{"formula": "indium(II) sulfide (InS)", "sg": "P6₃/mmc", "case": "Sn-on-In substitution", "xc": "ML-DD-RSH-CAM", "remark": "further charges may be stable", "ε(0/+1) − E_v [eV]": 1.8}
{"formula": "CdZn4Se5", "sg": "R3m", "case": "V on Zn's site", "xc": "ML-r2SCAN with HSE06 band edges", "remark": "further charges may be stable", "ε(0/+1) − E_v [eV]": 1.2}
{"formula": "LaMg₃Bi₃", "sg": "R3̄", "case": "Rh-on-La substitution", "xc": "ML-r2SCAN+rVV10 with HSE06 band edges", "remark": "further charges may be stable", "ε(0/+1) − E_v [eV]": 0.0}
{"formula": "copper cadmium germanium sulfide (Cu₂CdGeS₄)", "sg": "Pmn2₁", "case": "Se-on-Ge substitution", "xc": "ML-r2SCAN with HSE06 band edges", "remark": "further charges may be stable", "ε(0/+1) − E_v [eV]": 0.5}